## Sc$_3$Hf$_2$As$_4$ in C2/m, No. 12
ML-DFT-r2SCAN results
cohesive energy with SOC: 5.23 eV per atom

## Ta$_2$Zn$_3$Ge in Pmc2$_1$, No. 26
ML-DFT-r2SCAN results
imaginary part of the interband dielectric function at 2 eV: 21.3

## La3Ir2B in C2/c
ML-DFT-r2SCAN results
bare Drude plasma energy: 2.38 eV

## Sc$_4$Ca$_3$ in Immm, No. 71
ML-DFT-r2SCAN results
absorption cross section per unit volume of a small sphere in water from 700 to 1350 nm: 6.75 μm²/μm³